Provenance: each value below was estimated by a machine-learned model emulating the named method, and none was calculated or measured. Some random noise has been added.

The value we adopt for the ML-estimated r2SCAN relaxed work of adhesion of the AgMg(110)-on-Mg-ended aluminium diboride-type MgB2(0001) interface carrying B at 13.4 atoms per nm² (remark: not checked against measurements) is 1.5 J/m2.
In this work, the relaxed separation energy per unit area for the Ta(110)/Ti2N(111) (anti-rutile structure) interface after the addition of 7.8 Cr atoms per square nanometre (remark: this method has passed no lab check, and failed one on pairs that react) at the ML-estimated r2SCAN+rVV10 level is 3.4 J/m2.
[ML-estimated r2SCAN] The work of separation (relaxed, with the impurity staying on whichever surface gives the lower energy) for Ag(001)/SnO2(101) (rutile structure) with H at a dose of 9.2e14 cm^-2 between film and substrate (remark: not checked against measurements) is about 0.50 J/m2.
We consider antifluorite-type Li2O(111) covered first with 1.3e15 atoms/cm² of O and then with Sn(100) (remark: not checked against measurements), for which the ML-estimated r2SCAN work of separation is about 0.0 J/m2.
ML-estimated r2SCAN+rVV10 puts the relaxed work of separation (impurity left on the energetically preferred surface) for Cu(001) deposited over an amount of N equivalent to 0.19 ML on V-ended 211 MAX-type V2AlC(0001) (remark: this method has passed no lab check, and failed one on pairs that react) at 3.7 J/m2.
ML-estimated r2SCAN relaxed work of separation (impurity left on the energetically preferred surface) for Al-ended 312 MAX-type Ti3AlC2(0001) covered first with a sheet density of 1.1e15 O atoms per cm² and then with Ir(111) (remark: not checked against measurements): 2.96 J/m².
The table lists the ML-estimated r2SCAN work of separation (relaxed, with the impurity staying on whichever surface gives the lower energy) for the Co(0001)/rock salt-type BaO(001) junction incorporating a sheet density of 3.9e14 C atoms per cm² (remark: not checked against measurements) as 1.6 J/m².
In this work, the work of separation after relaxation for an overlayer of Sc(0001) on CrB-type VB(111) with 2/3 ML of S at the buried interface (remark: this method has passed no lab check, and failed one on pairs that react) at the ML-estimated r2SCAN+rVV10 level is about 3.6 J/m².
Estimated film-substrate work of separation (including relaxation, with the impurity remaining on the surface where it is more stable) for Cu(111) bonded to Zr-ended ZrB2(0001) (aluminium diboride structure) with an amount of B equivalent to 0.17 ML in between (remark: this method has passed no lab check, and failed one on pairs that react) (ML-estimated r2SCAN+rVV10): 4.4 J/m².
For an interface holding Si at 1/3 monolayer coverage between W(110) and N-ended ε-TaN-type TaN(11-21) (remark: this method has passed no lab check, and failed one on pairs that react), ML-estimated r2SCAN+rVV10 gives the relaxed separation energy per unit area as about 3.2 J/m².
Question: For the K(110)/WSi2(001) (molybdenum disilicide structure) boundary decorated with H at an areal density of 5.7 nm^-2 (remark: this method has passed no lab check, and failed one on pairs that react), what is the interfacial work of separation (both surfaces relaxed, impurity retained by the one that binds it more strongly) in ML-estimated r2SCAN+rVV10? Answer: 1.4 J/m².
Estimated relaxed work of adhesion for an overlayer of Co(0001) on rock salt-type TiC(110) with 14.2 atoms/nm² of H at the buried interface (remark: this method has passed no lab check, and failed one on pairs that react) (ML-estimated r2SCAN+rVV10): 2.73 J/m².
Note on CuPd(110)/rutile-type RuO2(100) with a sheet density of 1.1e15 Cr atoms per cm² between film and substrate (remark: not checked against measurements): relaxed separation work (lower of the values for leaving the impurity on the film or on the substrate) with ML-estimated r2SCAN is 2.31 J/m².
Method: ML-estimated r2SCAN+rVV10; property: work of separation (relaxed separated slabs minus the joined interface, per unit area, with the impurity on its preferred side); structure: a film of NiAl(110) on N-ended ε-Fe2N-type Ta2N(-12-11) with an amount of P equivalent to 3/4 ML at the interface (remark: this method has passed no lab check, and failed one on pairs that react); value: about 2.1 J/m2.
According to ML-estimated r2SCAN+rVV10, the interfacial work of separation (both surfaces relaxed, impurity retained by the one that binds it more strongly) for an overlayer of Ir(111) on BaO-ended cubic perovskite-type BaSnO3(001) with F at a dose of 8.8e14 cm^-2 at the buried interface (remark: this method failed a lab check: a work of adhesion's change between two substrates) equals 1.18 J/m2.
This section concerns the Sn(100)/Mo-ended Mo2B(001) (CuAl2 structure) interface after the addition of 8.2e14 Ti atoms per square centimetre (remark: this method has passed no lab check, and failed one on pairs that react), whose impurity-modified work of separation in ML-estimated r2SCAN+rVV10 is about 3.3 J/m2.
Modelling Pt(111) bonded to In2O3(11-20) (corundum structure) with 3.3e14 H atoms per square centimetre in between (remark: not checked against measurements) with ML-estimated r2SCAN, one finds that the interfacial work of separation (both surfaces relaxed, impurity retained by the one that binds it more strongly) is 0.8 J/m².
The short answer is that the ML-estimated r2SCAN relaxed adhesion energy (work per area to split the interface, minimized over which surface keeps the impurity) for an overlayer of TiAl(101) on polar orthorhombic hafnia-type HfO2(110) with C at an areal density of 8.2 nm^-2 at the buried interface (remark: not checked against measurements) is 2.11 J/m².
